Surrogate-model predictions

{"formula": "hexagonal La2O3", "case": "nearest-neighbour pair of Mg at a site normally held by La and the Br-on-O substitution", "xc": "estimated HSE06", "remark": "shallow levels aren't counted", "0/-2 transition level relative to the CBM (downward) [eV]": 0.44}
{"formula": "diamond cubic Si", "sg": "Fd-3m", "case": "Bi on Si's site next to interstitial Co", "xc": "estimated HSE06", "remark": "shallow levels aren't counted", "+2/+1 thermodynamic level below the CBM [eV]": 0.43}
{"formula": "tetragonal SrTiO3", "sg": "I4/mcm", "case": "Mo substituting for Ti adjacent to one Fe atom in place of a host Ti atom", "xc": "ML-HSE06", "remark": "shallow levels aren't counted", "transition level below conduction band (+1/0) [eV]": 0.75}
{"formula": "theta-Al2O3", "sg": "C2/m", "case": "interstitial C next to interstitial Cu", "xc": "ML-predicted HSE06", "remark": "shallow levels aren't counted", "energy of the 0/-1 transition below the conduction band bottom [eV]": 2.09}
{"formula": "rhombohedral LaAlO3", "sg": "R-3c", "case": "Si on La's site next to Ti on Al's site", "xc": "surrogate HSE06", "remark": "shallow levels aren't counted", "ε(+3/+2) measured down from the conduction band edge [eV]": 5.29}
{"formula": "bixbyite In2O3", "case": "one Si atom in place of a host O atom directly beside Ni at an interstitial site", "xc": "ML-predicted HSE06", "remark": "shallow levels aren't counted", "depth of the +2/+1 level below the CBM [eV]": 0.96}
{"formula": "h-BN", "sg": "P63/mmc", "case": "C on B's site next to interstitial Cu", "xc": "ML-predicted HSE06", "remark": "shallow levels aren't counted", "0/-1 transition level relative to the CBM (downward) [eV]": 0.47}
{"formula": "4H-SiC", "sg": "P63mc", "case": "Cr interstitial next to substitutional In on the C site", "xc": "ML-estimated HSE06", "remark": "shallow levels aren't counted", "transition level below conduction band (+1/0) [eV]": 1.25}
{"formula": "2H-WS2", "sg": "P63/mmc", "case": "Mg-on-W substitution immediately neighbouring the W vacancy", "xc": "ML-HSE06", "remark": "shallow levels aren't counted", "ε(-2/-3) measured down from the conduction band edge [eV]": 0.26}
{"formula": "MgO", "sg": "Fm-3m", "case": "nearest-neighbor pair of a copper atom occupying a magnesium site and barium in place of one magnesium atom", "xc": "ML-predicted HSE06", "remark": "shallow levels aren't counted", "ε(+1/0) measured down from the conduction band edge [eV]": 5.26}
{"formula": "bulk 2H-MoS2", "case": "Se_S-Fe_i pair", "xc": "ML-predicted HSE06", "remark": "shallow levels aren't counted", "E_C − ε(+2/+1) [eV]": 1.06}
{"formula": "monoclinic HfO2", "sg": "P21/c", "case": "F_O-Na_i complex", "xc": "estimated HSE06", "remark": "shallow levels aren't counted", "transition level below conduction band (-1/-2) [eV]": 0.06}